{"formula": "Mn2Pt6B", "sg": "Fm-3m", "xc": "ML-r²SCAN", "Debye temp. [K]": 256}
{"formula": "SbOF2", "sg": "C2/c", "xc": "ML-r2SCAN+rVV10", "Debye temp. [K]": 335}
{"formula": "YMoAl2", "sg": "P4/mmm", "xc": "ML-r²SCAN", "Debye temp. [K]": 404}
{"formula": "Mg4AgAl5", "sg": "P4/mmm", "xc": "ML-r²SCAN", "Debye temp. [K]": 391}
{"formula": "Pb6Te5", "sg": "C2/m", "xc": "ML-r²SCAN", "Debye temp. [K]": 148}
{"formula": "Ti2TaGe", "sg": "P4/mmm", "xc": "ML-r²SCAN", "Debye temp. [K]": 367}
{"formula": "Au4GeSb3", "sg": "Pm-3m", "xc": "ML-r²SCAN", "Debye temp. [K]": 166}
{"formula": "BaCo2NiGe3", "sg": "Pnma", "xc": "ML-r²SCAN", "Debye temp. [K]": 328}
{"formula": "Ba3Ga2SSi", "sg": "Imm2", "xc": "ML-r²SCAN", "Debye temp. [K]": 229}
{"formula": "NaCd3In9Ga4", "sg": "I-4m2", "xc": "ML-r²SCAN", "Debye temp. [K]": 137}
{"formula": "MnNi5Se8", "sg": "F-43m", "xc": "ML-r²SCAN", "Debye temp. [K]": 271}
{"formula": "CaRu6As4", "sg": "P-6m2", "xc": "ML-r²SCAN", "Debye temp. [K]": 428}
{"formula": "YbNdPd12S6", "sg": "R3", "xc": "ML-r²SCAN", "Debye temp. [K]": 240}
{"formula": "Ba3Ag2", "sg": "I4/mmm", "xc": "ML-r²SCAN", "Debye temp. [K]": 134}
{"formula": "Y6RhTe2", "sg": "Pnma", "xc": "ML-r²SCAN", "Debye temp. [K]": 258}
{"formula": "Sr4Au2O", "sg": "I4/mmm", "xc": "ML-r²SCAN", "Debye temp. [K]": 183}